Crystal, Symmetry, Case, Functional, Remark, Result
PbTi/a-HfSiO4, -, -, ML-r2SCAN, a learned potential made the glass; this method failed a lab check, EWF 4.2 eV
ScCo4Ga3(103), "P4/mmm, No. 123", -, ML-r2SCAN, -, E_vac − EF 4.2 eV
Pr2NiO4, P42/ncm, -, ML-r²SCAN+U, -, electron effective mass m* 0.8 mₑ
amorphous Si51B39Zn10 oxide, -, -, ML-r²SCAN+rVV10, a learned potential made the glass, formation energy E_f -2.7 eV/atom
ZrNb2B6Rh6C3, "P42/n, No. 86", -, ML-r2SCAN, -, bulk resistivity at room temperature 50 μΩ-cm
BiInSe3, "Pnma, No. 62", calculated at 300 K, ML-r²SCAN+rVV10, -, isotope-pure lattice thermal conductivity (LTC) 1.1 W m⁻¹ K⁻¹
YZrPd2, "P4/mmm, No. 123", "diffusion of interstitial palladium, path: the easiest", ML-r²SCAN on a learned potential's paths, -, diffusion barrier 0.4 eV
a-Al0.9Ti0.1O1.55 on InP, -, -, ML-r²SCAN with hybrid band edges, a learned potential made the glass; this method failed a lab check, conduction-band offset ΔEc (barrier for electrons) 2.5 eV